Surrogate-model predictions

At the ML-r2SCAN+rVV10 level, the ZrPtGe (100) (Pnma)/Sr<sub>4</sub>P<sub>2</sub>O (001) (I4/mmm) interface (remark: this method failed a lab check: work of separation) shows an interfacial work of separation of 1.84 J m⁻². According to ML-r2SCAN+rVV10, P4/mmm BaNb7O9(001) on Fd-3m Fe3O4(100) has an interfacial work of separation of 2.02 J m⁻².